A fitted model's guesses for known or invented materials

Calculations on the interface between HfW₂ and β-Ga₂O₃(001) with ML-r2SCAN with HSE06 band edges (remark: this method failed a lab check) yield an electron barrier of 0.05 eV.